Surrogate-model predictions

When Pm-3m VTc(100) on I-4 Cu2ZnGeTe4(001) is calculated with ML-estimated r2SCAN+rVV10 (remark: this method failed a lab check: work of separation), the work per unit area to separate the interface into two free surfaces is 3.02 J/m^2. We ran ML-estimated r2SCAN+rVV10 on Fm-3m NbN(100) on P63/mmc SrCuAs(10-10) (remark: this method failed a lab check: work of separation) and found that its work per unit area to separate the interface into two free surfaces is 1.22 J/m^2. We ran ML-estimated r2SCAN+rVV10 on Ta(110) on ZnF2(110) (rutile structure) (remark: this method failed a lab check: a work of adhesion's change between two substrates) and found that its reversible work per unit area to separate the interface into two free surfaces is 1.44 J/m^2. When cubic V3Si(100) with a face-centered cubic Pb(100) overlayer is calculated with ML-estimated r2SCAN+rVV10, the work per unit area to separate the interface into two free surfaces is 2.17 J/m^2. When trigonal TiS2(0001) with a cubic Cu3Au(111) overlayer is calculated with ML-estimated r2SCAN+rVV10 (remark: this method failed a lab check: work of separation), the work per unit area to separate the interface into two free surfaces is 1.2 J/m^2. We ran ML-estimated r2SCAN+rVV10 on MgCu2-type HfMo2(111) with a CsCl-type YAg(110) overlayer and found that its work per unit area to separate the interface into two free surfaces is 3.42 J/m^2. We ran ML-estimated r2SCAN+rVV10 on orthorhombic SrCO3(101) with a tetragonal WSi2(001) overlayer (remark: this method failed a lab check: work of separation) and found that its work per unit area to separate the interface into two free surfaces is 0.64 J/m^2. We ran ML-estimated r2SCAN+rVV10 on tetragonal WB(001) with a tetragonal Ti4O5(001) overlayer and found that its work per unit area to separate the interface into two free surfaces is 2.96 J/m^2.